# Estimates from a network trained on simulations for real and hypothetical materials

Calculations on Ti$_2$SrF$_{10}$ (space group C2/c) with ML-DFT-r2SCAN yield an electron effective mass of 7.6 electron masses.
Calculations on C$_{14}$H$_8$Br$_6$N$_2$ (space group P2$_1$/c) with ML-r2SCAN+rVV10 yield an electron effective mass of 4.4 electron masses.
Calculations on NiZnSiO$_4$ (space group Cmcm) with ML-r2SCAN+U yield an electron effective mass of 0.44 electron masses.
Calculations on Y3SbO6 (space group R3) with ML-HSE06 with spin-orbit coupling where it matters, over all directions yield an electron effective mass of 1.38 electron masses.
Calculations on AlBaNaH$_6$ (space group P2$_1$/c) with ML-DFT-r2SCAN yield an electron effective mass of 0.64 electron masses.
With ML-r2SCAN+U, we obtain for La2FeMoO6 (space group P21/c) an electron effective mass of 3.8 electron masses.
With ML-DFT-r2SCAN, we obtain for Mn$_3$BaO$_6$ (space group P2$_1$/c) an electron effective mass of 7.4 electron masses.
Calculations on KPaSCl4 (space group C2/m) with ML-r2SCAN+rVV10 yield an electron effective mass of 28 electron masses.
Calculations on ZnLuRbSe$_3$ (space group Cmcm) with ML-r2SCAN+rVV10 yield an electron effective mass of 0.52 electron masses.
Calculations on RbFe3(MoO4)2(OH)6 (space group R-3m) with ML-r2SCAN+U yield an electron effective mass of 12.6 electron masses.
With ML-r2SCAN+rVV10, we obtain for AlInK$_2$Te$_4$ (space group I$\bar{4}$) an electron effective mass of 0.43 electron masses.
With ML-r2SCAN+U+rVV10, we obtain for ReNiCl$_6$ (space group P$\bar{3}$1c) an electron effective mass of 11.4 electron masses.